Surrogate-model predictions

{"formula": "P21212 Pd7Se4(100) on Cmcm Y3Ge4(001)", "xc": "ML-r2SCAN+rVV10", "work of separation per unit area [J m⁻²]": 2.93}
{"formula": "TbMg(100) with a Zr3AlN(021) overlayer", "xc": "ML-r2SCAN+rVV10", "work of separation per unit area [J m⁻²]": 2.74}
{"formula": "Si(110) with a Zr2Si(101) overlayer", "xc": "ML-r2SCAN+rVV10", "remark": "this method failed a lab check: work of separation", "work of separation per unit area [J m⁻²]": 2.91}
{"formula": "CaWO4(101) with a Ti4O5(100) overlayer", "xc": "ML-r2SCAN+rVV10", "remark": "this method failed a lab check: work of separation", "work of separation per unit area [J m⁻²]": 1.1}
{"formula": "ZnSe(110) with a Ni3S2(10-11) overlayer", "xc": "ML-r2SCAN+rVV10", "remark": "this method failed a lab check: work of separation", "work of separation per unit area [J m⁻²]": 0.45}
{"formula": "MgPSe3(0001) with an In(110) overlayer", "xc": "ML-r2SCAN+rVV10", "remark": "this method failed a lab check: work of separation", "work of separation per unit area [J m⁻²]": 0.32}
{"formula": "MnAs(10-10) with a Ho(0001) overlayer", "xc": "ML-r2SCAN+rVV10", "work of separation per unit area [J m⁻²]": 2.88}
{"formula": "Fm-3m GeTe(100) on I4/mcm Ba3TiS5(001)", "xc": "ML-r2SCAN+rVV10", "work of separation per unit area [J m⁻²]": 0.67}
{"formula": "Re(0001) coating on fluorite-type CeO2(111)", "xc": "ML-r2SCAN+rVV10", "remark": "this method failed a lab check: a work of adhesion's change between two substrates", "interface separation energy [J m⁻²]": 2.22}
{"formula": "VN(100) with a Ti5Si4(001) overlayer", "xc": "ML-r2SCAN+rVV10", "work of separation per unit area [J m⁻²]": 2.84}
{"formula": "NaRhO2(10-14) with a BaTe(100) overlayer", "xc": "ML-r2SCAN+rVV10", "work of separation per unit area [J m⁻²]": 0.72}
{"formula": "Fm-3m CoSi2(110) on Ama2 Sr2GeSe4(010)", "xc": "ML-r2SCAN+rVV10", "remark": "this method failed a lab check: work of separation", "work of separation per unit area [J m⁻²]": 0.96}
{"formula": "Pnma Fe3C(010) on P63/mmc Hf2S(0001)", "xc": "ML-r2SCAN+rVV10", "work of separation per unit area [J m⁻²]": 3.86}
{"formula": "Fm-3m Au(100) on R-3m PtCoO2(01-12)", "xc": "ML-r2SCAN+rVV10", "work of separation per unit area [J m⁻²]": 1.77}
{"formula": "KSmS2(0001) with a WC(10-11) overlayer", "xc": "ML-r2SCAN+rVV10", "remark": "this method failed a lab check: work of separation", "work of separation per unit area [J m⁻²]": 0.37}
{"formula": "I4/mmm TiAl3(001) on Fm-3m NbC(100)", "xc": "ML-r2SCAN+rVV10", "work of separation per unit area [J m⁻²]": 2.75}
{"formula": "AlInP2(112) [zincblende (110)] with a ZrGe(001) overlayer", "xc": "ML-r2SCAN+rVV10", "remark": "this method failed a lab check: work of separation", "work of separation per unit area [J m⁻²]": 1.32}
{"formula": "PtSn2(110) with a FeSn(0001) overlayer", "xc": "ML-r2SCAN+rVV10", "work of separation per unit area [J m⁻²]": 2.14}
{"formula": "CoAl(110) coating on Ti-terminated aluminium diboride-type TiB2(0001)", "xc": "ML-r2SCAN+rVV10", "remark": "this method has passed no lab check, and failed one on pairs that react", "interface separation energy [J m⁻²]": 4.88}
{"formula": "MgMoN2(0001) with a monoclinic HfZrO4(102) [ferroelectric hafnia (210)] overlayer", "xc": "ML-r2SCAN+rVV10", "work of separation per unit area [J m⁻²]": 2}
{"formula": "Al(001) on TiSi-ended Ti5Si3(0001) (Mn5Si3 structure)", "xc": "ML-r2SCAN+rVV10", "remark": "this method has passed no lab check, and failed one on pairs that react", "interface separation energy [J m⁻²]": 2.42}
{"formula": "cubic CdS(100) with an AlSb(100) overlayer", "xc": "ML-r2SCAN+rVV10", "work of separation per unit area [J m⁻²]": 2.26}
{"formula": "Cs2GeF6(111) with a TaIr3(111) overlayer", "xc": "ML-r2SCAN+rVV10", "remark": "this method failed a lab check: work of separation", "work of separation per unit area [J m⁻²]": 0.36}
{"formula": "I-42m Cu2HgGeS4(110) on Cc Cu2SnS3(010)", "xc": "ML-r2SCAN+rVV10", "work of separation per unit area [J m⁻²]": 1.39}
{"formula": "TaB2(10-11) with a CoGe2(110) overlayer", "xc": "ML-r2SCAN+rVV10", "work of separation per unit area [J m⁻²]": 2.77}
{"formula": "ScB12(111) with a Ti2O(01-11) overlayer", "xc": "ML-r2SCAN+rVV10", "work of separation per unit area [J m⁻²]": 6.18}
{"formula": "Co2MnSi(111) with a NdB6(111) overlayer", "xc": "ML-r2SCAN+rVV10", "work of separation per unit area [J m⁻²]": 3.14}
{"formula": "Pnnm PtGe2(110) on Fm-3m PbSe(100)", "xc": "ML-r2SCAN+rVV10", "remark": "this method failed a lab check: work of separation", "work of separation per unit area [J m⁻²]": 0.59}
{"formula": "I41/amd ScVO4(100) on P-3m1 Pr2O3(01-11)", "xc": "ML-r2SCAN+rVV10", "work of separation per unit area [J m⁻²]": 1.34}
{"formula": "Pm-3m LiTl(110) on R32 Ni3Se2(01-12)", "xc": "ML-r2SCAN+rVV10", "work of separation per unit area [J m⁻²]": 1.37}
{"formula": "C2/m Sr2Ru3O10(10-1) on I41md TaAs(001)", "xc": "ML-r2SCAN+rVV10", "work of separation per unit area [J m⁻²]": 5.46}
{"formula": "Fe(110) coating on orthorhombic perovskite-type NaTaO3(120)", "xc": "ML-r2SCAN+rVV10", "remark": "this method failed a lab check: a work of adhesion's change between two substrates", "interface separation energy [J m⁻²]": 1.07}